# A fitted model's guesses for materials that may not exist (not simulated directly)

We ran ML-r2SCAN meta-GGA on the (001) facet of ordered Zr3In0.5Al0.5 [P4/mmm, no. 123] and found that its γ_surf is 1.7 J m-2.
We ran ML-vdW-DF3-opt2 on the (01-12) facet of GeTe2 (germanium ditelluride) [P-3m1, no. 164] and found that its γ_surf is 0.3 J m-2.